Estimates, from a fitted model

# ML-estimated E_g [eV]; ML-estimated volume per atom [Å³]; ML-estimated Debye temperature [K]
Tl2CoSnSe4: 1.05 26.6 154
Cs2EuSnSe4: 1.84 35.9 136
Rb2Nd2Ti3O10: 3.39 13.55 445
MgSiP1.99N0.01: 2.22 20.6 445
Sn0.9Hf0.1ScYO4: 3.31 14.14 418
NaBiS1.8Se0.2: 0.99 24.3 228
LaOSbS0.01Se1.99: 0.98 23.8 210
K2NaTl2Fe3F12: 3.53 15.09 299
Mg3Be8SiGeP10: 1.61 15.67 583
ZnCu(SGeN)4: 2.42 16.52 377
Tl9DySe5.98S0.02: 0.76 29.4 121
Na3Dy5MgO10: 5.49 13.52 422
ZnYAgTe3: 1.12 28.4 180
Na2Hg(GeS3)2: 2.69 24.0 203
CdHg(SeCP)4: 2.33 23.2 154
monoclinic Sb2.59As0.41S2 (C2/m): 0.99 25.1 217